Estimated by a model fitted to DFT

4H-SiC (P63mc), B on Si's site next to Mg on Si's site by ML-predicted HSE06 -> fixed-charge binding energy for B_Si(-1) + Mg_Si(+1) → B_Si–Mg_Si(0) 0.87 eV
alpha-quartz GeO2 (#152), defect pair of an interstitial F atom and an interstitial vanadium atom by ML-DFT-HSE06 -> association energy for F_i′ + vanadium_i^• ⇌ (F_i-vanadium_i)^× (positive if bound) 1.37 eV
bixbyite Y2O3, Na_Y-Sc_Y pair by ML-HSE06 -> energy lowering upon pairing, Na_Y(0) + Sc_Y(0) → Na_Y–Sc_Y(0) 0.45 eV
bixbyite In2O3, substitutional Ga on the In site next to the Be-on-In substitution by estimated HSE06 -> neutral-state association energy 0.12 eV
wurtzite GaN, Be_Ga-Cl_i complex by ML-HSE06 -> binding energy (positive if they attract) (Be_Ga(-1) + Cl_i(0) → Be_Ga–Cl_i(-1)) 1.11 eV
diamond (C), nearest-neighbour pair of the Ga-on-C substitution and Zn occupying one C site by surrogate HSE06 -> fixed-charge binding energy for Ga_C(-1) + Zn_C(-1) → Ga_C–Zn_C(-2) -0.38 eV
hexagonal La2O3, interstitial Fe next to interstitial K by ML-estimated HSE06 -> neutral complex dissociation energy 0.4 eV
rock-salt MgO, Cu on Mg's site next to interstitial Cl by ML-estimated HSE06 -> binding energy (positive if they attract) (Cu_Mg(0) + Cl_i(0) → Cu_Mg–Cl_i(0)) 1.13 eV
α-SnO (P4/nmm), nearest-neighbour pair of the C_i defect and the Cl-on-O substitution by ML-HSE06 -> stabilization energy of the pair in Cl_O(+1) + C_i(0) → Cl_O–C_i(+1) 0.12 eV
zinc-blende InP (F-43m), Ni-on-In substitution adjacent to Fe at an interstitial site by ML-HSE06 -> binding energy of the 0 complex 0.66 eV
HfZrO4 (Pc), Al_Zr-Mg_Zr complex, an ordered alloy by ML-estimated HSE06 -> binding energy for Al_Zr(-1) + Mg_Zr(0) → Al_Zr–Mg_Zr(-1) 1.23 eV
silicon, nearest-neighbor pair of an extra, interstitial chlorine atom and a palladium atom occupying a silicon site by ML-HSE06 -> binding energy when E_F lies at mid-gap 0.98 eV